GaP/AlSb, coherently strained to (001)-oriented In₀.₉₆Ga₀.₀₄P was studied in ML-HSE06 + spin-orbit coupling (remark: this method failed a lab check), where its CBO (AlSb relative to GaP) equals 0.48 eV.